1. Fm-3m BaS(100) on Pmn21 AgCu2PS4(010): ML-r2SCAN+rVV10 with HSE06 band edges valence band offset ΔE_v (positive if lower in AgCu2PS4) 0.0 eV